Machine-learning estimates, not calculations

monoclinic HfO$_2$, substitutional yttrium impurity at the hafnium site neighboring a substitutional rhenium impurity at the hafnium site (Y$_{\mathrm{Hf}}$–Re$_{\mathrm{Hf}}$); surrogate HSE06; binding energy E$_b$ for Re$_{\mathrm{Hf}}^{0}$ + Y$_{\mathrm{Hf}}^{-1}$ → (Re$_{\mathrm{Hf}}$-Y$_{\mathrm{Hf}}$)$^{-1}$ (positive if bound) 0.08 eV